Machine-learning estimates, not calculations

With ML-r2SCAN+rVV10, we obtain for Cu₃Al(001) (Pmmn) deposited on Ta₃B₂(110) (P4/mbm) a work of separation of 3.9 J/m².
Calculations on Co₂MnGe(100) (Fm3̄m) deposited on La₂O₂S(011̄1) (P3̄m1) with ML-r2SCAN+rVV10 (remark: this method failed a lab check: work of separation) yield a work of separation of 1.6 J/m².
Calculations on ZrAl₃(101) (I4/mmm) deposited on HgPo(110) (Fm3̄m) with ML-r2SCAN+rVV10 yield a work of separation of 1.8 J/m².
With ML-r2SCAN+rVV10, we obtain for LiPb(112̄0) (R3̄m) deposited on Ti₂C(110) (Fd3̄m) a work of separation of 2.6 J/m².
Calculations on P-3m1 Ag2F(10-10) on Pmmn Cu3Sn(100) with ML-r2SCAN+rVV10 yield a work of separation of 1.6 J/m².
With ML-r2SCAN+rVV10, we obtain for NiAs(101̄0) (P6₃/mmc) deposited on PdCoO₂(011̄2) (R3̄m) a work of separation of 1.3 J/m².
With ML-r2SCAN+rVV10, we obtain for Hf₅Al₃N(101̄0) (P6₃/mcm) deposited on Pd₄Se(100) (P4̄2₁c) a work of separation of 4.8 J/m².
With ML-r2SCAN+rVV10, we obtain for Hf(0001) (P6₃/mmc) deposited on ScTaO₄(010) (P2/c) (remark: this method failed a lab check: work of separation) a work of separation of 1.8 J/m².
Calculations on YSi₂(112̄0) (P6/mmm) deposited on Nb(110) (Im3̄m) with ML-r2SCAN+rVV10 yield a work of separation of 3.2 J/m².
Calculations on Mo₃Al₂C(110) (P4₁32) deposited on Pt(110) (Fm3̄m) with ML-r2SCAN+rVV10 yield a work of separation of 5.6 J/m².
Calculations on Pm-3m SrHg(100) on Fm-3m ZrN(100) with ML-r2SCAN+rVV10 yield a work of separation of 1.3 J/m².
With ML-r2SCAN+rVV10, we obtain for Rb₂PtS₂(011) (Immm) deposited on ZnO(101̄0) (P6₃mc) a work of separation of 0.7 J/m².
Calculations on Fe(110) (Im3̄m) deposited on RuAl₂(111) (Fddd) with ML-r2SCAN+rVV10 (remark: this method failed a lab check: work of separation) yield a work of separation of 3.1 J/m².
Calculations on Cd(0001) (P6₃/mmc) deposited on Ta₂Ni(211) (I4/mcm) with ML-r2SCAN+rVV10 yield a work of separation of 2.6 J/m².
Calculations on Ti₂AlN(101̄0) (P6₃/mmc) deposited on WC(101̄0) (P6̄m2) with ML-r2SCAN+rVV10 yield a work of separation of 3 J/m².
With ML-r2SCAN+rVV10, we obtain for Ti₃InN(111) (Pm3̄m) deposited on Ir₂Si(001) (Pnma) a work of separation of 4.6 J/m².